Machine-learning estimates for possibly hypothetical materials (not simulated directly)

ML-HSE06 gives triclinic Li6CaBe2Br4Cl8 (P1) a predicted energy gap of 6.6 eV.
ML-r2SCAN predicts that the cubic Pd2InAu(110) surface (P-43m) has an E_surf of 1.2 J m-2.